crystal  space group  system  functional  remark  result
C12H9N3O2S  P-1  (2-21) surface  ML-r²SCAN+rVV10  -  valence band maximum below the vacuum level 5.54 eV
amorphous Zr52Ta28Hf20 oxide  -  -  ML-r2SCAN  a learned potential made the glass  total dielectric constant (electronic + ionic) 21.6
In3AsS3(100) surface  Pmmn, orthorhombic  -  ML-r²SCAN+rVV10  -  valence band maximum below the vacuum level 5.85 eV
amorphous Te58Se42  -  -  ML-r²SCAN+D3  a learned potential made the glass  estimated gap without tail states 0.98 eV
ReLaGe  Cmcm, orthorhombic  -  ML-r2SCAN  -  E_form -0.46 eV atom⁻¹
Te2As4Ir2Ru  Pmm2, orthorhombic  -  ML-r2SCAN  -  ion-clamped dielectric constant (r²SCAN) 18.5
Cu6Ga4Mg3Ba7  I4/m, tetragonal  -  ML-r2SCAN  -  bulk modulus K 28.9 GPa
Mg4Pt15As  P4/mmm  Mg and As on each other's sites, charge: 0  ML-r2SCAN  -  formation energy of a close antisite pair -0.19 eV
Tl2Hg9Bi12P12  Pmmm  -  ML-r²SCAN+rVV10  -  plasma frequency ωp 2.46 eV
AlxGa1−xSb (x = 0.5625)/InxGa1−xSb (x = 0.375) heterojunction, (001) orientation, at the in-plane lattice constant of GaSb  -  -  ML-HSE06 + SOC  this method failed a lab check  conduction band step from Al0.5625Ga0.4375Sb to In0.375Ga0.625Sb -0.55 eV
a-SiO2/a-HfO2 heterostructure with a ternary oxide interlayer of 75 cation% Th and 25 cation% Ta  -  -  ML-r2SCAN  a learned potential made the glass; this method failed a lab check; the HfO2 is largely crystalline  ΔVt -0.331 V
Hg3Te2I2  C2/c, monoclinic  -  ML-r²SCAN+rVV10  -  effective mass of a hole (m*h) 1.05 mₑ